Surrogate-model predictions

{"compound": "Fm-3m Pd(100) on P63/mmc Ru(0001)", "method": "ML-predicted r2SCAN+rVV10", "interfacial work of separation [J m⁻²]": 4.42}
{"compound": "Ag(001) on top of rock salt-structured KBr(001)", "method": "ML-predicted r2SCAN+rVV10", "remark": "this method failed a lab check: a work of adhesion's change between two substrates", "interfacial work of separation [J m⁻²]": 0.38}
{"compound": "P6/mmm ScB₂(101̄1)/Fm3̄m PtIn₂(111) interface", "method": "ML-predicted r2SCAN+rVV10", "interfacial work of separation [J m⁻²]": 1.77}
{"compound": "Pm3̄m Sc₃InN(100)/P6₃/mmc PtSn(101̄1) interface", "method": "ML-predicted r2SCAN+rVV10", "interfacial work of separation [J m⁻²]": 3.35}
{"compound": "F4̄3m BeS(110)/Fd3̄m ZnGa₂O₄(110) interface", "method": "ML-predicted r2SCAN+rVV10", "interfacial work of separation [J m⁻²]": 1.4}
{"compound": "P4/mmm CoPt(100)/Fd3̄m Ag₂MoO₄(110) interface", "method": "ML-predicted r2SCAN+rVV10", "remark": "this method failed a lab check: work of separation", "interfacial work of separation [J m⁻²]": 1.89}
{"compound": "Pm3̄m HfIr₃(100)/F4̄3m ZnSe(110) interface", "method": "ML-predicted r2SCAN+rVV10", "remark": "this method failed a lab check: work of separation", "interfacial work of separation [J m⁻²]": 2.21}
{"compound": "C2/m CuAl(112̄)/Fm3̄m InTe(100) interface", "method": "ML-predicted r2SCAN+rVV10", "interfacial work of separation [J m⁻²]": 1.1}
{"compound": "I4₁md NbAs(101)/P6₃/mmc BaAgP(0001) interface", "method": "ML-predicted r2SCAN+rVV10", "remark": "this method failed a lab check: work of separation", "interfacial work of separation [J m⁻²]": 0.99}
{"compound": "I4/mmm WSi₂(101)/I4/mmm Gd₂BiO₂(103) interface", "method": "ML-predicted r2SCAN+rVV10", "interfacial work of separation [J m⁻²]": 1.74}
{"compound": "Hf(0001) on V-ended V3Si(001) (A15 structure)", "method": "ML-predicted r2SCAN+rVV10", "remark": "this method has passed no lab check, and failed one on pairs that react", "interfacial work of separation [J m⁻²]": 3.94}
{"compound": "Fm3̄m PbF₂(111)/P4/nmm LaOBr(001) interface", "method": "ML-predicted r2SCAN+rVV10", "interfacial work of separation [J m⁻²]": 0.25}
{"compound": "Pm3̄m MgPd(111)/P6₃/mmc Zr₂InN(0001) interface", "method": "ML-predicted r2SCAN+rVV10", "interfacial work of separation [J m⁻²]": 3.54}
{"compound": "Fd-3m NdPt2(110) on Pm-3m LaCd(110)", "method": "ML-predicted r2SCAN+rVV10", "interfacial work of separation [J m⁻²]": 2.88}
{"compound": "P4/mmm FePt(101)/P6₃mc BeO(0001)B interface", "method": "ML-predicted r2SCAN+rVV10", "remark": "this method failed a lab check: work of separation", "interfacial work of separation [J m⁻²]": 1.22}
{"compound": "Cmcm Nb₂B₃(111)/Fm3̄m Au(110) interface", "method": "ML-predicted r2SCAN+rVV10", "interfacial work of separation [J m⁻²]": 2.99}
{"compound": "P6/mmm NbB₂(101̄1)/Pnma TiB(210) interface", "method": "ML-predicted r2SCAN+rVV10", "interfacial work of separation [J m⁻²]": 3.77}
{"compound": "P6₃/mmc BN(0001)/R3̄m La₂GeI₂(0001) interface", "method": "ML-predicted r2SCAN+rVV10", "interfacial work of separation [J m⁻²]": 0.23}
{"compound": "Im3̄m Nb(110)/Cmcm NbB(111) interface", "method": "ML-predicted r2SCAN+rVV10", "interfacial work of separation [J m⁻²]": 4.77}
{"compound": "C2/m Pt₃Si(110)/P6̄m2 MoP(0001) interface", "method": "ML-predicted r2SCAN+rVV10", "interfacial work of separation [J m⁻²]": 5.08}
{"compound": "P6₃mc AlN(0001)A/Pnnm RuAs₂(010) interface", "method": "ML-predicted r2SCAN+rVV10", "interfacial work of separation [J m⁻²]": 2.25}
{"compound": "I4̄2d CdSnAs₂(100)/F4̄3m GaSb(100) interface", "method": "ML-predicted r2SCAN+rVV10", "interfacial work of separation [J m⁻²]": 1.22}
{"compound": "Mg(0001) on top of anti-rutile-structured Ti₂N(110)", "method": "ML-predicted r2SCAN+rVV10", "remark": "this method has passed no lab check, and failed one on pairs that react", "interfacial work of separation [J m⁻²]": 2.2}
{"compound": "P6₃/mmc Mo₂GaC(0001)/Fm3̄m Ag(111) interface", "method": "ML-predicted r2SCAN+rVV10", "interfacial work of separation [J m⁻²]": 3.22}
{"compound": "I41md NbP(001) on R-3m Bi(01-12)", "method": "ML-predicted r2SCAN+rVV10", "interfacial work of separation [J m⁻²]": 2.81}
{"compound": "P6₃/mmc VP(101̄0)/I4₁/amd YPO₄(110) interface", "method": "ML-predicted r2SCAN+rVV10", "remark": "this method failed a lab check: work of separation", "interfacial work of separation [J m⁻²]": 0.35}
{"compound": "F4̄3m TiPtSn(110)/P4₂/mnm MgH₂(100) interface", "method": "ML-predicted r2SCAN+rVV10", "interfacial work of separation [J m⁻²]": 1.71}
{"compound": "Fm-3m Pt(110) on Pm-3m YMg(100)", "method": "ML-predicted r2SCAN+rVV10", "interfacial work of separation [J m⁻²]": 5.49}
{"compound": "Zr(0001) on top of Y-terminated aluminium diboride-structured YB₂(0001)", "method": "ML-predicted r2SCAN+rVV10", "remark": "this method has passed no lab check, and failed one on pairs that react", "interfacial work of separation [J m⁻²]": 2.51}
{"compound": "Hf(0001) on Nb2C(0001) (anti-CdI2 structure)", "method": "ML-predicted r2SCAN+rVV10", "remark": "this method has passed no lab check, and failed one on pairs that react", "interfacial work of separation [J m⁻²]": 4.57}
{"compound": "Fm3̄m ThSe(100)/Fm3̄m Co₂MnSn(111) interface", "method": "ML-predicted r2SCAN+rVV10", "interfacial work of separation [J m⁻²]": 3.01}
{"compound": "P6/mmm LaGa₂(0001)/P6₃/mmc Na₃P(0001) interface", "method": "ML-predicted r2SCAN+rVV10", "remark": "this method failed a lab check: work of separation", "interfacial work of separation [J m⁻²]": 0.92}